Calculated results with some random noise added

HfO<sub>2</sub> (Pca2<sub>1</sub>, No. 29), complex formed by F incorporated on the O sublattice and Sr incorporated on the Hf sublattice by approximate HSE06 (remark: the host may rearrange around F_O–Sr_Hf(+2); the host may rearrange around F_O–Sr_Hf(+1)) => transition level ε(+/2+) measured from the VBM 0.96 eV
wurtzite GaN, complex formed by C incorporated on the N sublattice and F incorporated on the N sublattice by approximate HSE06 => E<sub>bind</sub> (C<sub>N</sub><sup>0</sup> + F<sub>N</sub><sup>2+</sup> ⇌ (C<sub>N</sub>-F<sub>N</sub>)<sup>2+</sup>, energy cost of separating the pair) 0.15 eV